{"formula": "Rb(O2)2", "sg": "P4/mbm", "xc": "ML-r2SCAN meta-GGA", "hole DOS effective mass [m₀]": 6}
{"formula": "Cs3Ca2PaS6", "sg": "C2/m", "xc": "ML-r²SCAN+rVV10", "hole DOS effective mass [m₀]": 6}
{"formula": "CrInSbF6", "sg": "P1", "xc": "ML-r²SCAN+U", "hole DOS effective mass [m₀]": 7}
{"formula": "C16Tl20Fe4MoN4O20", "sg": "I-42m", "xc": "ML-r²SCAN+rVV10", "hole DOS effective mass [m₀]": 5}
{"formula": "GaRhO3", "sg": "Pnma", "xc": "ML-r²SCAN+rVV10", "hole DOS effective mass [m₀]": 5}
{"formula": "Na5Zr2F13", "sg": "C2/m", "xc": "ML-r2SCAN meta-GGA", "hole DOS effective mass [m₀]": 15}
{"formula": "YAl3C3", "sg": "P6_3/mmc", "xc": "ML-r2SCAN meta-GGA", "hole DOS effective mass [m₀]": 0.5}
{"formula": "TiVMoO6", "sg": "Pc", "xc": "ML-r²SCAN+U", "hole DOS effective mass [m₀]": 5}
{"formula": "ScInO3", "sg": "R-3", "xc": "ML-r2SCAN meta-GGA", "hole DOS effective mass [m₀]": 9}
{"formula": "HfTiPd2Sn2", "sg": "Pm", "xc": "ML-r2SCAN meta-GGA", "hole DOS effective mass [m₀]": 2.9}
{"formula": "KYSb2Te6", "sg": "P2_1/c", "xc": "ML-r²SCAN+rVV10", "hole DOS effective mass [m₀]": 1.3}
{"formula": "Cu10Mg2Sb4S13", "sg": "I-42m", "xc": "ML-r2SCAN meta-GGA", "hole DOS effective mass [m₀]": 2.8}
{"formula": "GdV(AsO4)2", "sg": "C2", "xc": "ML-r²SCAN+U", "hole DOS effective mass [m₀]": 10}
{"formula": "NaRb3Mg2Ge2", "sg": "Pm", "xc": "ML-r2SCAN meta-GGA", "hole DOS effective mass [m₀]": 1.9}
{"formula": "Ba5N3H", "sg": "P6_3/mcm", "xc": "ML-r²SCAN+rVV10", "hole DOS effective mass [m₀]": 1.0}
{"formula": "Y5ScN6", "sg": "C2/m", "xc": "ML-r2SCAN meta-GGA", "hole DOS effective mass [m₀]": 1.1}
{"formula": "H26C12IClO4", "sg": "P-4", "xc": "ML-r²SCAN+rVV10", "hole DOS effective mass [m₀]": 16}
{"formula": "scheelite-type SrZnF4", "xc": "ML-r2SCAN meta-GGA", "hole DOS effective mass [m₀]": 18}
{"formula": "C4H7ONICl", "sg": "P-1", "xc": "ML-r²SCAN+rVV10", "hole DOS effective mass [m₀]": 7}
{"formula": "Sc6PC2NCl4", "sg": "P-1", "xc": "ML-r²SCAN+rVV10", "hole DOS effective mass [m₀]": 2.2}
{"formula": "Co-Cl boracite (Co3B7O13Cl)", "sg": "R3c", "xc": "ML-r²SCAN+U", "hole DOS effective mass [m₀]": 12}
{"formula": "PbCH5SeBr3", "sg": "Pm", "xc": "ML-r2SCAN meta-GGA", "hole DOS effective mass [m₀]": 0.33}
{"formula": "Rb3(B12H12)F", "sg": "R-3m", "xc": "ML-r2SCAN meta-GGA", "hole DOS effective mass [m₀]": 10}
{"formula": "C4H4O4Br2", "sg": "C2/c", "xc": "ML-r2SCAN meta-GGA", "hole DOS effective mass [m₀]": 6}
{"formula": "PbCH5OCl3", "sg": "Pm", "xc": "ML-r2SCAN meta-GGA", "hole DOS effective mass [m₀]": 0.6}
{"formula": "Pr(HTeO2)3", "sg": "R3m", "xc": "ML-r2SCAN meta-GGA", "hole DOS effective mass [m₀]": 7}
{"formula": "ScGaTe2Se", "sg": "Cmc2_1", "xc": "ML-r²SCAN+rVV10", "hole DOS effective mass [m₀]": 0.6}
{"formula": "RbCrSn2Cl8", "sg": "P-1", "xc": "ML-r²SCAN+U", "hole DOS effective mass [m₀]": 3.0}
{"formula": "AcAlO3", "sg": "Pm-3m", "xc": "ML-r2SCAN meta-GGA", "hole DOS effective mass [m₀]": 6}
{"formula": "Gd3ScGa2Cl18", "sg": "C2", "xc": "ML-r²SCAN+rVV10", "hole DOS effective mass [m₀]": 5}
{"formula": "Cs4SrU3O12", "sg": "Im-3m", "xc": "ML-r2SCAN meta-GGA", "hole DOS effective mass [m₀]": 7}
{"formula": "PbPtPuO6", "sg": "P-31c", "xc": "ML-r²SCAN+U", "hole DOS effective mass [m₀]": 2.9}